Machine-learning estimates, not calculations

hafnon, HfSiO4, Cu at a Hf site paired with a La_Hf substitution by ML-HSE06 (remark: shallow levels aren't counted) -> location of ε(-1/-2) above the valence band edge 1.39 eV
HfO2 (Pca21), 1NN complex of the O monovacancy with a single Be interstitial by ML-HSE06 (remark: shallow levels aren't counted) -> ε(0/-1) referenced to the valence band edge 5.16 eV
bulk 2H-MoS2, nearest-neighbour pair of Zn on the Mo sublattice and substitutional In on the Mo site by ML-estimated HSE06 (remark: shallow levels aren't counted) -> thermodynamic charge transition level (0/-1) from the valence band 0.02 eV
diamond-cubic Ge, interstitial C next to interstitial Mn by estimated HSE06 (remark: shallow levels aren't counted) -> position of the 0/-1 level above the VBM 0.68 eV
ZrSiO4 (I41/amd), one C atom in place of a host Zr atom next to the Ga_Zr substitutional defect by surrogate HSE06 (remark: shallow levels aren't counted) -> +2/+1 level, VBM-referenced 0.36 eV
cubic BN, complex of an O atom occupying a N site and P replacing a N atom by surrogate HSE06 (remark: shallow levels aren't counted) -> thermodynamic charge transition level (+1/-1) from the valence band 5.04 eV
β-Si3N4, B-on-Si substitution and P on the N sublattice on neighbouring sites by ML-predicted HSE06 (remark: shallow levels aren't counted) -> ε(+2/+1) − E_V 0.48 eV
4H-SiC, C on Si's site next to Sb on Si's site by estimated HSE06 (remark: shallow levels aren't counted) -> ε(+1/-1) referenced to the valence band edge 3.12 eV
orthorhombic Si2N2O, nearest-neighbour configuration of F occupying one O site and As on the Si sublattice by estimated HSE06 (remark: shallow levels aren't counted) -> (-2/-4) level measured from the valence band maximum 6.48 eV
Hf0.5Zr0.5O2 in hafnia's polar orthorhombic form, with Hf and Zr in alternate (001) planes, one W atom in place of a host Zr atom directly beside the Na-on-Zr substitution by ML-predicted HSE06 (remark: shallow levels aren't counted) -> -4/-5 thermodynamic level (from VBM) 5.42 eV
rutile GeO2, Ag on the Ge site next to substitutional Sb on the Ge sublattice by estimated HSE06 (remark: shallow levels aren't counted) -> thermodynamic 0/-1 level above the valence band 1.2 eV
wurtzite GaN (P63mc), interstitial K directly beside one Ga atom in an interstitial position by ML-HSE06 (remark: shallow levels aren't counted) -> transition level for +4/+2 relative to the VBM 1.55 eV
diamond cubic Si (Fd-3m), complex of Pd at a Si site and a S_Si substitution by estimated HSE06 (remark: shallow levels aren't counted) -> +1/0 level, VBM-referenced 0.67 eV
wurtzite AlN, single O interstitial paired with substitutional B on the Al site at nearest-neighbour distance by estimated HSE06 (remark: shallow levels aren't counted) -> location of ε(+2/+1) above the valence band edge 0.3 eV
InGaZnO4 (P2/m), As on Ga's site next to O on Ga's site, an ordered alloy by ML-estimated HSE06 (remark: shallow levels aren't counted) -> thermodynamic charge transition level (+1/0) from the valence band 2.85 eV
bixbyite In2O3, complex of one Zn atom in place of a host In atom and one Ba atom in place of a host In atom at nearest-neighbour separation by ML-HSE06 (remark: shallow levels aren't counted) -> thermodynamic charge transition level (0/-1) from the valence band 1.26 eV